NaCdB5O6(OH)6·5H2O [P-1] was studied in ML-HSE06, where its predicted band gap equals 6.53 eV. the PbTiO₃–Na₀.₅K₀.₅TaO₃ heterointerface on a (001) AgNbO₃ substrate was studied in an ML model of a dielectric-dependent hybrid + SOC (remark: this method failed a lab check), where its valence-band offset (first layer minus the second layer) equals 1.29 eV. amorphous 66Sc<sub>2</sub>O<sub>3</sub>·34Ta<sub>2</sub>O<sub>5</sub> was studied in ML-r²SCAN (remark: a learned potential made the glass), where its ε(0) equals 20.8. Co₁₂Pt₄Sn₁₁U₆Y₆ [Pnma, No. 62] was studied in ML-r²SCAN, where its formation energy equals -0.51 eV atom⁻¹.